Estimates, from a fitted model

# ML-estimated thermal conductivity [W/(m K)]; ML-estimated Debye θ [K]
KHoW2Se8: 1.1, 152
Sc0.96Yb0.04BO3: 18, 686
B3Ba4ErO10: 1.6, 336
BaYb2S4 [Fd-3m]: 1.5, 249
CePSe2O: 1.2, 221
NbPtSb: 5.4, 240
Cs3Ho4ScSe3S6: 1.1, 228
In7AlP8: 12, 314